These calculated values have been blurred a little, so none is exact.

With exchange and correlation described by approximate r²SCAN, the energy relative to the main interface site (in place of Ga, in the fourth atomic layer of GaSb) for substitutional Cd on the Ga site at the InAs/GaSb(001) interface (1.33×10¹⁴ per cm²) is 0.04 eV.
The approximate HSE06 data give the energy relative to the main interface site (in place of Si, in the interior of Si) for S in place of Ge or Si at the interface of Si0.75Ge0.25 on Si(110) (1.19×10¹⁴ per cm²) (remark: the alloy is an ordered stand-in) as about 0.1 eV.
Using approximate r²SCAN, we find that the energy relative to the main interface site (in place of Ge, in the sixth atomic layer of Ge) for Si0.5Ge0.5 on Ge(001) with a substitutional B impurity (Ge or Si site) at the interface (1.55×10¹⁴ per cm²) (remark: the alloy is an ordered stand-in) is 0.0 eV.
Estimated energy relative to the main interface site (in place of P, in the interior of In0.5Ga0.5P) for substitutional N on the P site at the In0.5Al0.5P/In0.5Ga0.5P(001) interface (1.55×10¹⁴ per cm²) (approximate HSE06): 0.57 eV.
In the case of the Si0.5Ge0.5/Si(001) heterostructure with an interfacial Ge or Si atom replaced by P (1.69×10¹⁴ per cm²) (remark: the alloy is an ordered stand-in), the energy relative to the main interface site (in place of Si, in the interior of Si) from approximate HSE06 is about 0.00 eV.
Checked the approximate r²SCAN energy relative to the main interface site (in place of As, in the first atomic layer of GaAs) for Te in place of As at the interface of AlAs on GaAs(001) (1.56×10¹⁴ per cm²) and got 0.0 eV.
We consider Se_Si at the GaP/Si(001) heterointerface (1.69×10¹⁴ per cm²), for which the approximate HSE06 energy relative to the main interface site (in place of Si, in the interior of Si) is about 0.16 eV.
Here the energy relative to the main interface site (in place of Si, in the first atomic layer of Si) for C_Si at the GaP/Si(001) heterointerface (1.69×10¹⁴ per cm²) is given by approximate r²SCAN as 1.3 eV.
Based on approximate r²SCAN, the energy relative to the main interface site (in place of Si, in the third atomic layer of Si) for Mg_Ge or Mg_Si at the Ge/Si(111) interface (1.95×10¹⁴ per cm²) is estimated at about 0.84 eV.
Using approximate r²SCAN, we find that the energy relative to the main interface site (in place of P, in the seventh atomic layer of In0.5Ga0.5P) for substitutional Se on the P site at the In0.5Al0.5P/In0.5Ga0.5P(001) interface (1.55×10¹⁴ per cm²) is 0.01 eV.
The entry for O in place of N at the interface of Al0.25Ga0.75N on GaN(0001) (2.85×10¹⁴ per cm²) records the approximate r²SCAN energy relative to the main interface site (in place of N, in the first atomic layer of Al0.25Ga0.75N) as 0.0 eV.
Approximate HSE06 energy relative to the main interface site (as an interstitial, in the interface) for H as an interstitial at the interface of AlAs on GaAs(001) (1.56×10¹⁴ per cm²) (remark: a nearly equal site gives another shift): about 0.0 eV.
Our approximate HSE06 estimate of the energy relative to the main interface site (in place of P, in the interior of InP) for Se replacing As or P at the interface of In0.5Ga0.5As grown on InP(001) (1.43×10¹⁴ per cm²) is 0.1 eV.
The table lists the approximate r²SCAN energy relative to the main interface site (in place of Ga, in the eighth atomic layer of In0.5Ga0.5P) for substitutional Mg on the Al, Ga or In site at the In0.5Al0.5P/In0.5Ga0.5P(001) heterointerface (1.55×10¹⁴ per cm²) as about -0.02 eV.
Approximate HSE06 energy relative to the main interface site (as an interstitial, in the interface) for O_i at the Ge/Si(111) heterointerface (1.95×10¹⁴ per cm²): -0.04 eV.
